# A fitted model's guesses for known or invented materials (not simulated directly)

cesium lanthanum silver selenide CsLa2AgSe4 (space group Cmcm, #63)
functional: ML-r²SCAN+rVV10
effective mass of electrons: 0.82 m₀

Na4CdMnSi4O12 (space group C2)
functional: ML-r2SCAN meta-GGA
effective mass of electrons: 0.48 m₀

barium copper plutonium sulfide BaCuPuS3 (space group Cmcm, #63)
functional: ML-r²SCAN+rVV10
effective mass of electrons: 4.0 m₀

C4S3Cl4 (space group P-1, #2)
functional: ML-r²SCAN+rVV10
effective mass of electrons: 3.5 m₀

SrRh(SO4)2 (space group P-1, #2)
functional: ML-r2SCAN meta-GGA
effective mass of electrons: 11.2 m₀

RbAl(NH2)4 (space group C2221, #20)
functional: ML-r2SCAN meta-GGA
effective mass of electrons: 0.45 m₀

K4FeTe3 (space group P-6m2)
functional: ML-r2SCAN meta-GGA
effective mass of electrons: 8.0 m₀

sodium lithium molybdenum selenide Na3LiMo6Se8 (space group R-3, #148)
functional: ML-r²SCAN+rVV10
effective mass of electrons: 2.05 m₀

lanthanum silver sulfide La2AgS4 (space group P21/c, #14)
functional: ML-r2SCAN meta-GGA
effective mass of electrons: 1.92 m₀

C10H10Ag2CdN2S2 (space group Fdd2, #43)
functional: ML-r²SCAN+rVV10
effective mass of electrons: 3.1 m₀

magnesium cobalt iodide Mg2CoI6 (space group P-31m, #162)
functional: ML-r²SCAN+U+rVV10
effective mass of electrons: 15.1 m₀

C13H9IN2O6 (space group P-1, #2)
functional: ML-r²SCAN+rVV10
effective mass of electrons: 7.4 m₀

K2CdMnF6 (space group Fm-3m)
functional: ML-r²SCAN+U
effective mass of electrons: 0.49 m₀

Na7NbO6 (space group P213)
functional: ML-r2SCAN meta-GGA
effective mass of electrons: 0.52 m₀

Cs3Fe2O4 (space group Pnma)
functional: ML-r2SCAN meta-GGA
effective mass of electrons: 1.73 m₀

GeIrTe (space group P21, #4)
functional: ML-r2SCAN meta-GGA
effective mass of electrons: 1.21 m₀

GaAlAs2O8 (space group P-31m, #162)
functional: ML-r²SCAN+rVV10
effective mass of electrons: 0.31 m₀

Ca2MgP30Pd7 (space group P-1, #2)
functional: ML-r2SCAN meta-GGA
effective mass of electrons: 0.67 m₀

Ir2Ge2O7 (space group C2/m)
functional: ML-r²SCAN, without spin-orbit coupling, over all directions
effective mass of electrons: 0.69 m₀

calcium lanthanum oxide Ca2La2O5 (space group P21/c, #14)
functional: ML-r2SCAN meta-GGA
effective mass of electrons: 1.27 m₀

MgZnSnGeN4 (space group Pc, #7)
functional: ML-r2SCAN meta-GGA
effective mass of electrons: 0.203 m₀

NbAg4Bi2SbS7O2 (space group I-4m2, #119)
functional: ML-r²SCAN+rVV10
effective mass of electrons: 0.36 m₀

cesium lead cadmium bromide Cs4PbCd3Br12 (space group Im-3m, #229)
functional: ML-r²SCAN+rVV10
effective mass of electrons: 0.30 m₀

actinium cobalt rhenium oxide AcCoReO6 (space group P312, #149)
functional: ML-r²SCAN+U
effective mass of electrons: 2.01 m₀

Cd(OCN)2 (space group P2/m, #10)
functional: ML-r²SCAN+rVV10
effective mass of electrons: 1.97 m₀

K2Hf(BO3)2 (space group R-3m, #166)
functional: ML-r2SCAN meta-GGA
effective mass of electrons: 0.77 m₀

RbSbO3 (space group P-31c, #163)
functional: ML-r2SCAN meta-GGA
effective mass of electrons: 0.43 m₀

Sc2(SeO3)3·3H2O (space group R3c, #161)
functional: ML-r2SCAN meta-GGA
effective mass of electrons: 7.3 m₀

C4H5CuN2S3 (space group P21/c, #14)
functional: ML-r²SCAN+rVV10
effective mass of electrons: 4.4 m₀

C2H6O6Zn (space group P21/c)
functional: ML-r²SCAN+rVV10
effective mass of electrons: 5.0 m₀

Ac(VO3)(OH)2 (space group P21, #4)
functional: ML-r²SCAN+rVV10
effective mass of electrons: 7.4 m₀

rubidium sodium vanadium oxide RbNaV2O6 (space group C2/c, #15)
functional: ML-r2SCAN meta-GGA
effective mass of electrons: 7.8 m₀